Crystal & Space group & Method & Incompressibility [GPa] \\
\hline
hexagonal Nb4InB2P & P-6m2, #187 & ML-DFT-r2SCAN & 178 \\
La3Mg3In7Re2Ag2 & P4mm & ML-DFT-r2SCAN & 68 \\
monoclinic Li5LaO4 & P2/m, #10 & ML-DFT-r2SCAN & 89 \\
rhombohedral Hf2Mn3Ir & R-3m, #166 & ML-DFT-r2SCAN & 131 \\
monoclinic Cs3Rb4Ac2AlSe3S5 & P2_1, #4 & ML-r2SCAN+rVV10 & 23.3 \\
rhombohedral Ca3NiHg4F16 & R-3m, #166 & ML-DFT-r2SCAN & 95 \\
monoclinic CdAlB3O6F2 & P2_1/c, #14 & ML-DFT-r2SCAN & 95 \\
monoclinic ordered CsTi3In4.5Ga1.5PS18 & Cc, #9 & ML-r2SCAN+rVV10 & 28.0 \\
tetragonal C8F8 & I4_1/a, #88 & ML-r2SCAN+rVV10 & 11.9 \\
monoclinic KRa2Br5 & P2_1/c, #14 & ML-r2SCAN+rVV10 & 23.0 \\
CsSc3F10 & Pmma & ML-DFT-r2SCAN & 64 \\
monoclinic ordered AgInSe1.5S0.5 & C2, #5 & ML-DFT-r2SCAN & 51.8 \\
orthorhombic LaAsSe3 & Pna2_1, #33 & ML-DFT-r2SCAN & 43.2 \\
orthorhombic TiNiSi & Pnma, #62 & ML-DFT-PBEsol & 192 \\
rhombohedral La12PaTl2Te3O27 & R-3m, #166 & ML-DFT-r2SCAN & 103 \\
orthorhombic Mg2PdSn & Pmmn, #59 & ML-DFT-r2SCAN & 72 \\